Estimates, from a fitted model

ML-estimated average volume per atom [Å³ per atom]
Ba₄H₇O₆Cs₃: 18.77
In3Fe2: 18.18
NdInAg₁.₉₅Ir₀.₀₅: 21.8
KAlH6Cl6O2: 18.00
InK3S3O12 (space group Cc): 14.66
TaH8N2F7: 9.03
SrTeMoO₅F₂ (space group P2₁/c): 14.64
Nb₂MnK₂H₂O₈F₂: 13.21